{"formula": "LaP3Y5 (10-12)", "sg": "P3m1", "xc": "ML-GGA-PBEsol", "E_surf [J/m^2]": 1.00}
{"formula": "arsenic (01-12)/palladium disulfide monolayer contact", "xc": "ML-r²SCAN+rVV10 with HSE06 band edges", "remark": "this method failed a lab check", "electron injection barrier [eV]": 0.58}
{"formula": "amorphous Ge20Se71Te9", "xc": "ML-r²SCAN", "remark": "a learned potential made the glass", "ε(0)": 9.3}
{"formula": "Hf2Ta2O9", "sg": "P2/m", "case": "at 300 K", "xc": "ML-r²SCAN", "κL (isotopically pure) [W/(m K)]": 8.9}
{"formula": "amorphous Sr30Te44Se26", "xc": "ML-r²SCAN", "remark": "a learned potential made the glass", "ε(0)": 21.6}
{"formula": "NSc3Zn3 (331)", "sg": "Fd-3m", "xc": "ML-RPBE", "RPBE ΔE_ads(*O) [eV]": -3.26}
{"formula": "Mg3NiO16SSe3", "sg": "Pnma", "xc": "ML-r²SCAN", "shear elastic modulus [GPa]": 42.9}
{"formula": "LiNbO3 (02-21)", "sg": "R-3c", "xc": "ML-r²SCAN", "E_surf [J/m^2]": 1.01}
{"formula": "NaY3CuAu3Si4", "sg": "P63/mmc", "xc": "ML-HSE", "estimated band gap [eV]": 0.00}
{"formula": "Ga3InN9YZr3", "sg": "P63/mmc", "case": "native N interstitial, optimal growth conditions for forming the defect", "xc": "ML-r²SCAN with HSE06 band edges", "remark": "further charges may be stable", "defect formation enthalpy with the Fermi energy at midgap [eV]": 3.62}
{"formula": "ZrCu2Ag", "sg": "Fm-3m", "xc": "ML-r²SCAN+rVV10, quasi-harmonic to first order", "average linear CTE at 300 K (r2SCAN) [ppm/°C]": 13.1}
{"formula": "tungsten carbide (10-10) on AlInP2 (112) [zincblende (110)]", "xc": "ML-r²SCAN+rVV10", "remark": "this method failed a lab check", "ideal work of separation [J/m^2]": 1.99}
{"formula": "Cs2Na12S7", "sg": "C2/c", "case": "Cl at the S position", "xc": "ML-HSE", "remark": "further charges may be stable", "ε(0/+) − Ev [eV]": 3.17}
{"formula": "C3NbTa2", "sg": "Pnma", "xc": "ML-r²SCAN", "electron-phonon resistivity at 300 K [micro-ohm cm]": 30.5}
{"formula": "glassy 59HfO2·41WO3", "xc": "ML-r²SCAN with HSE06's shift", "remark": "a learned potential made the glass; this method failed a lab check", "estimated band gap energy by the Tauc method [eV]": 4.16}
{"formula": "Eu2K3O12V3", "sg": "C2/c", "xc": "ML-r²SCAN", "shear elastic modulus [GPa]": 28.2}